These calculated values have been blurred a little, so none is exact.

If approximate LDA (VASP, on a learned potential's structure, mesh ang: 32) is used for the Cu Σ11(332) GB with S substituted at its most open site, the resulting mean segregation energy ΔE_seg per point defect is -0.25 eV.
Applied to 1L-phosphorene/MoSi2 (110), approximate r2SCAN+rVV10 gives the Wad (unrelaxed) as about 1.8 J m-2.
With the approximate r2SCAN with HSE06 band edges functional, the Schottky barrier to the valence band for a Ta3Al gate electrode on a-SiO2 (remark: a learned potential made the glass; doubtful) works out to 5.18 eV.
The approximate r²SCAN solute-vacancy binding energy (positive = attractive) for diffusion of silver-site tungsten via silver vacancies in cubic Ag (Fm-3m, fcc) (remark: The lowest form has the vacancy as far from the guest as the definition allows, so they may repel, and be kept together only by the definition) is 0.01 eV.
Our approximate r2SCAN+rVV10 with HSE06 band edges estimate of the valence band offset (Ba2ZnN2 relative to ThOTe) for an I4/mmm Ba2ZnN2 (001)/P4/nmm ThOTe (001) stack is 0.7 eV.
Approximate r2SCAN (VASP, relaxed) puts the segregation energy ΔE_seg vs. bulk for the S-on-Si defect in atomic layer 2 (site 4, next to 4 Si atoms) of the Si/amorphous Ti0.33Si0.67 junction, sample 4 at -1.3 eV.
In the case of the Ge (110)/PdGe interface, the Schottky barrier to the valence band from approximate r2SCAN with HSE06 band edges is -0.27 eV.
Approximate r²SCAN | Na on Zn's site next to interstitial H in zinc-blende ZnS (F-43m) | metastable (2-/-) defect level above the top of the valence band | 0.6 eV
For reference, the approximate r²SCAN band offset shift (AlN − GaN) for Sc_Al or Sc_Ga at the AlN/GaN(0001) interface (0.71×10¹⁴ atoms/cm²) is 0.03 eV.
The approximate HSE06 data give the binding energy for neutral pair from neutral constituents (positive means attraction) for Al on Si's site next to La on Hf's site in HfSiO4 (I41/amd) (remark: Al_Si–La_Hf can rearrange into a lower defect) as about -0.30 eV.
Our approximate r2SCAN+rVV10 with HSE06 band edges estimate of the conduction band offset (CdI2 relative to MoS2) for monolayer CdI2 stacked on monolayer MoS2 is about 0.7 eV.
Turning to a (10-15) grain boundary in Ru with C in hole 1 and C in hole 3 and O for its tight atom, the approximate r2SCAN (Ansatz, on a learned potential's structure, grain ang: 15, mesh ang: 48, relaxed ang: 10) mean segregation energy ΔE_seg per point defect amounts to about -1.34 eV.
Approximate r²SCAN predicts the binding energy for (Sr_Hf–W_Hf)[3-] formed from Sr_Hf[2-] + W_Hf[-] (positive means attraction) for a tungsten substitutional on hafnium next to a strontium substitutional on hafnium (W_Hf–Sr_Hf) in monoclinic HfO2 to be -0.37 eV.
